Q: What does ML-DFT-r2SCAN give for Cs3Li2CuSeS2 in P2_1/m?
A: The optical dielectric constant calculated with r2SCAN is 4.03.

Task: estimate the ML-DFT-r2SCAN result for K2ZnSb(SH)S3 in P-1.
Answer: predicted E_g 3.12 eV

Q: What does ML-r2SCAN+rVV10 with HSE06 band edges give for the Tl (0001)/monolayer BiOCl contact (remark: this method failed a lab check)?
A: The electron Schottky barrier is -0.42 eV.

Task: estimate the ML-r2SCAN with HSE06 band edges result for a hydrogen interstitial in Dy2OS2 in P2_1/c (growth conditions giving the lowest defect formation energy) (remark: further charges may be stable).
Answer: midgap formation energy 1.62 eV

Task: estimate the ML-r2SCAN+rVV10 result for Fr3Au3As2 in R-3m.
Answer: conduction-band effective mass 0.31 m_e

Task: estimate the ML-r2SCAN and r2SCAN+rVV10 result for ZnSb2 in Pna2_1.
Answer: optical permittivity ε_opt 12.8

Q: What does ML-DFT-r2SCAN give for Y at infinite dilution in body-centered cubic molybdenum?
A: The enthalpy of dissolution of the solute from its elemental form is 1.68 eV.

Q: What does ML-DFT-HSE06 give for Mo8Se2S7O7 in P6_3mc?
A: The predicted E_g is 1.44 eV.

Task: estimate the ML-DFT-r2SCAN result for amorphous Si75B10Al8Y7 oxide (remark: a learned potential made the glass).
Answer: static dielectric constant 4.64

Q: What does ML-DFT-PBEsol give for the (010) surface of Zr3Ta2C5 in C2/m?
A: The electron work function is 3.48 eV.

Task: estimate the ML-DFT-r2SCAN result for the BaAu9Al2(100) surface in I4_1/amd.
Answer: electron work function 4.17 eV

Q: What does ML-DFT-HSE06 give for Mg2ThS6 in P42/nmc?
A: The optical permittivity ε_opt is 5.49.